A fitted model's guesses for possibly hypothetical materials

With ML-r2SCAN+rVV10 with HSE06 band edges, we obtain for ZrTe3 (001) on top of InP (110) (remark: this method failed a lab check) an electron injection barrier of 0.92 eV.